A fitted model's guesses for materials that may not exist (not first-principles results).

[ML-r²SCAN] Mn3Zn4Cd2Cu9 (R3): reflectivity at 450 nm = 50 %
[ML-r²SCAN] Mn2CoIn8 (P4/mmm, no. 123): reflectivity at 450 nm = 64 %
[ML-r²SCAN] TaCo3Pd6Pt2 (R3m, no. 160): reflectivity at 450 nm = 60 %
[ML-r²SCAN] Ca4NiB8Ru4Pt3 (Cm): reflectivity at 450 nm = 43 %
[ML-r²SCAN] Mg2Ir2Zn3 (C2/m): reflectivity at 450 nm = 47 %
[ML-r²SCAN] ScAg8In (P4/m, no. 83): reflectivity at 450 nm = 64 %
[ML-r²SCAN] Zn14AlAs (Amm2, no. 38): reflectivity at 450 nm = 80 %
[ML-r²SCAN] Y5Cu2Bi (I4/mcm, no. 140): reflectivity at 450 nm = 37 %